ML-r²SCAN+rVV10 with HSE06 band edges gives the Al2O3(0001) [R-3c]/TlErS2(0001) [R-3m] heterointerface (remark: 4f levels left out) a ΔEv (Al2O3 relative to TlErS2) of -3.22 eV.

ML-r2SCAN gives the crystalline In3HfN4–a-HfSiO4 interface, interfacial oxygen 7 nm⁻² (remark: a learned potential made the glass) an unrelaxed W_sep of 2.22 J m⁻².

ML-HSE06 gives the (10-1) surface of NaMnGe2O6 (space group C2/c) (from the bulk band edges) an IP of 7.35 eV.

ML-HSE06 on a learned potential's paths gives O vacancy hopping in Ac2O3 (space group Ia-3) (ion charge: -2, path: the easiest) a migration barrier of 0.77 eV.

ML-r²SCAN+rVV10 with HSE06 band edges predicts that an Ag(100) [Fm-3m]/La2Te3(111) [Fddd] Schottky contact (remark: this method failed a lab check) has an electron injection barrier of 0.12 eV.

ML-r²SCAN+rVV10 gives Cr3Pt4 (space group I4/mmm) a bulk elastic modulus of 206 GPa.

ML-r2SCAN predicts that Ca2Cu(LuO3)2 (space group C2/m) has a CBM effective mass of 10.9 m_0.

ML-r2SCAN gives Ca2InPO6 (space group P21/c) a total (electronic + ionic) dielectric constant of 15.9.

ML-r2SCAN gives LuSe (space group Fm-3m) an intrinsic resistivity at 300 K of 41.3 micro-ohm cm.

ML-r2SCAN predicts that amorphous indium zinc aluminum oxide (Zn/(In+Zn+Al) = 0.4, Al/(In+Zn+Al) = 0.13) (remark: a learned potential made the glass) has a static dielectric constant of 13.9.

ML-r2SCAN predicts that Ta3V2Ni3B8 (space group Pmma) has a bulk elastic modulus of 287 GPa.

ML-r²SCAN+U predicts that Ni3Ge2O8 (space group P2_1/c) (at 300 K) has a lattice thermal conductivity κl in the absence of isotopic disorder of 11.3 W/m-K.